Estimates, from a fitted model

Columns: ML-estimated band-gap energy [eV]; ML-estimated enthalpy of formation [eV per atom]; ML-estimated Debye temperature [K]; ML-estimated high-frequency permittivity; ML-estimated shear modulus [GPa]
LiGa0.28In0.72S2 3.52, -1.13, 303, 4.47, 19
KZnN 1.34, -0.19, 365, 4.97, 37
Bi0.9Sb0.1SeI 1.33, -0.35, 127, 10.7, 11
Bi2Te1.45Se1.55 0.23, -0.22, 173, 26.8, 19
GaCdSbS 1.11, -0.46, 232, 8.9, 24
In0.9Al0.1As0.9P0.1 0.71, -0.33, 254, 11.2, 30
In1.97Sn0.03O3 3.47, -1.90, 420, 4.04, 64
FeO6Sr2Yb 1.61, -2.80, 407, 5.5, 60